Sn (110) deposited on YVO4 (110) by ML-r²SCAN+rVV10 (remark: this method failed a lab check) → work of separation 0.46 J/m²
Fe/InGaAs2 (001) metal-semiconductor junction by ML-r2SCAN meta-GGA → interface energy 3.20 J/m²
Zr72W18Ba10 metallic glass by ML-r2SCAN meta-GGA (remark: a learned potential made the glass) → formation energy 0.23 eV/atom
C6H9ClN2O6Se (P21) by ML-r²SCAN+rVV10 → hole mass 7.8 m_e
Al3Ga4Bi3Te3O24 (P321) by ML-r²SCAN+U → mean electron effective mass 0.69 m_e
Ca in Ti at 600 K by ML-r2SCAN meta-GGA → free energy of segregation to grain boundaries -0.32 eV
K2Pd3S4 (Pbca) by ML-r²SCAN+rVV10 → mean lattice thermal conductivity with one isotope of each element at 300 K by the Boltzmann equation in r2SCAN 1.49 W/(m K)
MgCrO4 (Cmcm) by ML-HSE06 hybrid DFT → electronic permittivity 3.46
VGa2 (P6422), Ga diffusion via vacancies, path: the easiest by ML-r²SCAN on a learned potential's paths → migration barrier 0.37 eV
Be3MoN4 (Pmn21), Be migration by the interstitial mechanism, charge: 2, path: the easiest by ML-HSE06 on a learned potential's paths → migration barrier 0.87 eV
YSc2BiF4 (Fm-3m) by ML-r²SCAN+rVV10 → formation energy -2.92 eV/atom
amorphous 31.6Bi2O3–51.3PbO–17.1BaO (mol%) by ML-r²SCAN with HSE06's shift (remark: a learned potential made the glass; this method failed a lab check) → predicted Tauc gap 2.82 eV